Every entry in this file is a machine-learned estimate of what the listed functional would return, not a calculated or measured result. Some random noise has been added.

For the E_bind (positive = bound) for neutral pair from neutral constituents of the manganese-magnesium pair (Mn_Ge–Mg_Ge) in Ge, ML-estimated HSE06 yields about 0.6 eV.
The binding energy (positive if they attract) (between neutral defects) for a substitutional zinc impurity complexed with a nitrogen interstitial defect (Zn_Si–N_i) in Si-I, according to ML-estimated HSE06, is 1.8 eV.
Note on one platinum atom in an interstitial position held at the dopant-decorated vacancy As4V in silicon-I: interstitial trapping energy (energy before capture minus energy after, neutral charge states throughout) with ML-estimated HSE06 is about 1.75 eV.
With exchange and correlation described by ML-estimated HSE06, the incremental interstitial binding energy for the Li_i defect attached to a dopant-vacancy complex of composition Zn2V in diamond cubic Si (No. 227) (remark: all defects neutral) is 1.2 eV.
If ML-estimated HSE06 is used for B on Ge's site next to Sn on Ge's site in diamond-cubic Ge (Fd-3m), the resulting complex binding energy (energy cost of separating the pair) for neutral pair from neutral constituents is 0.6 eV.
For the defect in Si made by adding an extra manganese atom between lattice sites to a vacancy whose nearest neighbours include three Mg (remark: all defects neutral), the ML-estimated HSE06 binding energy of the added interstitial is about 2.9 eV.
Based on ML-estimated HSE06, the total binding energy (neutral cluster relative to all its separate neutral parts, positive if bound) for the S3SbV cluster in diamond cubic silicon (Fd-3m) is estimated at 9.78 eV.
According to ML-estimated HSE06, the E$_{bind}$ (neutral defects, energy released on pairing) for a Nb-on-Si substitution complexed with a Hf-on-Si substitution in zincblende SiGe (ordered arrangement of the alloy atoms) equals 0.39 eV.
In the ML-estimated HSE06 description of interstitial manganese attached to the Al4V complex in elemental silicon-I (remark: all defects neutral), the interstitial trapping energy is 2.1 eV.
Turning to the complex formed when a single carbon interstitial joins a dopant-vacancy complex of composition SnV in diamond cubic elemental silicon (remark: all defects neutral), the ML-estimated HSE06 binding energy of the added interstitial amounts to 5.1 eV.
